## CaGaTiN3 (space group Cmcm), (132) surface
ML-r2SCAN results
ionization energy: 4.19 eV

## Au3Ti on amorphous Al2O3 with 7 O/nm² between them
ML-r2SCAN results
remark: a learned potential made the glass
work of separation with slabs frozen at the interface geometry: 3.16 J/m^2

## Fe6BaSb4O20 (space group Pm)
ML-r2SCAN+U results
estimated E_g: 2.16 eV

## BiMo/a-HfSiO4
ML-r2SCAN results
remark: a learned potential made the glass
work of separation with slabs frozen at the interface geometry: 0.13 J/m^2